Machine-learning estimates, not calculations

| Compound | Method | Remark | Result |
|---|---|---|---|
| hexagonal NbN(10-11)/C49 ZrSi2(001) stack | surrogate r2SCAN+rVV10 | - | separation work 3 J/m² |
| rhombohedral Ni3C(11-23)/hexagonal Ti(0001) stack | surrogate r2SCAN+rVV10 | - | separation work 5.9 J/m² |
| interface between Ni(001) and TiSi-terminated Ti5Si3(0001) (Mn5Si3 type) | surrogate r2SCAN+rVV10 | this method has passed no lab check, and failed one on pairs that react | ideal work of separation (W_sep) 4.44 J/m² |
| Cmcm HfGe2(001) on P-3m1 SrMg2Bi2(10-11) | surrogate r2SCAN+rVV10 | this method failed a lab check: work of separation | separation work 0.97 J/m² |
| orthorhombic PtGe(001)/face-centered cubic Au(110) stack | surrogate r2SCAN+rVV10 | - | separation work 2.17 J/m² |
| H-phase Ti2AlN(10-10)/rhombohedral RbLuS2(0001) stack | surrogate r2SCAN+rVV10 | this method failed a lab check: work of separation | separation work 0.23 J/m² |
| face-centered cubic Al(111)/monoclinic ZnSiO3(100) stack | surrogate r2SCAN+rVV10 | this method failed a lab check: work of separation | separation work 1.48 J/m² |
| trigonal BaMg2Sb2(0001)/hexagonal MoS2(0001) stack | surrogate r2SCAN+rVV10 | - | separation work 0.39 J/m² |
| cubic LaRu2(111)/face-centered cubic Rh(110) stack | surrogate r2SCAN+rVV10 | - | separation work 3.73 J/m² |
| cubic TiIr3(111)/hexagonal La10Si8O3(10-10) stack | surrogate r2SCAN+rVV10 | - | separation work 3.46 J/m² |
| Cu3Au-type HfIr3(111)/orthorhombic Pd3B(010) stack | surrogate r2SCAN+rVV10 | - | separation work 3.48 J/m² |
| D019 Ti3Al(10-10)/tetragonal FePt(101) stack | surrogate r2SCAN+rVV10 | - | separation work 4.78 J/m² |
| fcc Cu(111)/orthorhombic Si2N2O(010) stack | surrogate r2SCAN+rVV10 | this method failed a lab check: work of separation | separation work 1.72 J/m² |
| cubic NiAl(111)/cubic Ca(111) stack | surrogate r2SCAN+rVV10 | - | separation work 2.86 J/m² |
| P2/c InNbO4(11-1) on Fddd InOF(011) | surrogate r2SCAN+rVV10 | - | separation work 1.66 J/m² |
| P63/mmc Pt2B(0001) on P-3m1 NiTe2(0001) | surrogate r2SCAN+rVV10 | - | separation work 1.84 J/m² |